Estimated by a model fitted to DFT

## V6C5(0001) [P3112]/PtIn2(111) [Fm-3m]
ML-r²SCAN+rVV10 results
work of interfacial separation: 2.25 J/m^2

## CoSi(111) [P213]/LuRh2(111) [Fd-3m]
ML-r²SCAN+rVV10 results
work of interfacial separation: 3.9 J/m^2

## PdCoO2(01-15) [R-3m]/LiTl(111) [Pm-3m]
ML-r²SCAN+rVV10 results
work of interfacial separation: 2.62 J/m^2

## MnIr(112) [P4/mmm]/WC(10-11) [P-6m2]
ML-r²SCAN+rVV10 results
work of interfacial separation: 4.64 J/m^2

## ScNi2(100) [Fd-3m]/CoSi(100) [P213]
ML-r²SCAN+rVV10 results
work of interfacial separation: 3.55 J/m^2

## Cmcm ScGe2(021) on Fm-3m NbC(100)
ML-r²SCAN+rVV10 results
work of interfacial separation: 1.63 J/m^2

## TaSb2(20-1) [C2/m]/HfMo2(110) [Fd-3m]
ML-r²SCAN+rVV10 results
work of interfacial separation: 3.06 J/m^2

## KLaS2(10-14) [R-3m]/TiCoSb(110) [F-43m]
ML-r²SCAN+rVV10 results
work of interfacial separation: 0.94 J/m^2

## P6/mmm YB2(10-11) on Pm-3m LaZn(110)
ML-r²SCAN+rVV10 results
work of interfacial separation: 2.13 J/m^2

## Cs2O(0001) [R-3m]/SrCl2(111) [Fm-3m]
ML-r²SCAN+rVV10 results
work of interfacial separation: 0.19 J/m^2

## P6/mmm ScB2(0001) on C2/m Ni3Sn4(20-1)
ML-r²SCAN+rVV10 results
work of interfacial separation: 3.27 J/m^2

## In(001) [I4/mmm]/WSi2(110) [I4/mmm]
ML-r²SCAN+rVV10 results
work of interfacial separation: 1.78 J/m^2

## Ag2F(10-10) [P-3m1]/Ba3Nb2O8(01-15) [R-3m]
ML-r²SCAN+rVV10 results
remark: this method failed a lab check: work of separation
work of interfacial separation: 0.97 J/m^2

## Pd3P2S8(0001) [P-3m1]/SrY2O4(100) [Pnma]
ML-r²SCAN+rVV10 results
work of interfacial separation: 0.33 J/m^2

## Zr(0001) [P63/mmc]/BaMoO4(001) [I41/a]
ML-r²SCAN+rVV10 results
remark: this method failed a lab check: work of separation
work of interfacial separation: 2.49 J/m^2

## Hf3Ge2(110) [P4/mbm]/MoO2(101) [P42/mnm]
ML-r²SCAN+rVV10 results
work of interfacial separation: 3.68 J/m^2